Estimates, from a fitted model

# ML-estimated band gap [eV]; ML-estimated relative permittivity; ML-estimated total thermal conductivity [W/(m K)]
Rb2ZnAgC5Cl5O5 | 3.8, 4.66, 1.13
Rb4Sn3FeI12 | 1.4, 16.6, 0.343
P2_1 ZrV2H6S10 | 1.6, 9.3, 1.52
P213 AsAg7S5.75Se0.25 | 1.0, 13.5, 0.305
AgCeSe2 | 1.4, 18.3, 0.97
P4_2/mnm Sn0.9Hf0.1O2 | 4.0, 13.5, 40.4
P0.3Ge2.7N4 | 3.4, 10.5, 18.4
K0.85Cu0.15Ta3Se2O12 | 3.5, 26.7, 2.04
P2_1/m Pb3SCl3Br | 2.8, 39.2, 0.411
R-3 V0.9Cr0.1Cl3 | 1.9, 5.3, 1.58
EuKMo2O8 | 3.3, 9.7, 2.82
Nd3AlO6 | 5.5, 15.9, 2.79
Co0.8Ni0.2Nb2O5.85As0.1 | 2.3, 25.9, 2.11
Cs2CdSnSe4 | 2.3, 8.3, 0.59
Pb2Mn0.1Sn0.9SbO6.5 | 2.9, 77, 1.92
Rb3Nb2GeS11 | 2.0, 9.1, 0.92